Approximate values from a learned model for known or invented materials (not simulated directly)

Within ML-r²SCAN, a neutral Cu vacancy in LaCuPO4 in C2/c (Cu-rich) is found to have a formation energy of 0.24 eV.

Within ML-r²SCAN, a neutral C vacancy in Y2Fe17C3 in R-3m, no. 166 (C-rich) is found to have a formation energy of 0.98 eV.

Within ML-r2SCAN+rVV10, a neutral In vacancy in In4GeSb2Se in I-42m, no. 121 (In-rich) is found to have a formation energy of 2.20 eV.

A neutral N vacancy in Sr21B6N20 in P2, no. 3 (N-rich) was studied in ML-r²SCAN, where its formation energy equals 0.35 eV.

A neutral Se vacancy in CoPSe in Pca2_1, no. 29 (Se-rich) was studied in ML-r2SCAN+rVV10, where its formation energy equals 3.58 eV.

Within ML-r²SCAN, a neutral O vacancy in Sr3La4O9 in Cc, no. 9 (O-rich) is found to have a formation energy of 6.53 eV.

Within ML-r2SCAN+rVV10, a neutral Cu vacancy in Cu3NbTe4 in P-43m, no. 215 (Cu-rich) is found to have a formation energy of 0.93 eV.

A neutral N vacancy in Y2HfN3 in P-3m1 (N-rich) was studied in ML-r²SCAN, where its formation energy equals 4.33 eV.

A neutral Te vacancy in RbNaTe5 in Cm, no. 8 (Te-rich) was studied in ML-r2SCAN+rVV10, where its formation energy equals 0.50 eV.

Within ML-r²SCAN, a neutral N vacancy in GaTi3N2 in P63/mmc (N-rich) is found to have a formation energy of 3.76 eV.

Within ML-r²SCAN, a neutral N vacancy in IrPt2N4 in I4/mmm, no. 139 (N-rich) is found to have a formation energy of 0.01 eV.

A neutral Ba vacancy in BaFeGa6 in P4/mmm, no. 123 (Ba-rich) was studied in ML-r²SCAN, where its formation energy equals 3.24 eV.